Estimated by a model fitted to DFT

* monoclinic HfO2 in P21/c, interstitial F next to interstitial K: estimated DFT-HSE06 binding energy of the complex (> 0 is attractive) for F_{i}′ + K_{i}^• -> (F_{i}–K_{i})^× 0.68 eV
* InGaZnO4 in No. 10, Ca-Nb pair (CaGa–NbIn), ordered alloy structure: ML-estimated DFT-HSE06 binding energy of the complex (> 0 is attractive) for Ca_{Ga}^× + Nb_{In}^•• -> (Ca_{Ga}–Nb_{In})^•• 0.26 eV